Calculated results with some random noise added

Calculations on a single Ti atom replacing Hf and Si at a site normally held by Hf side by side in polar orthorhombic HfO2 with approximate HSE06 yield a binding energy, neutral complex from neutral partners of 0.85 eV.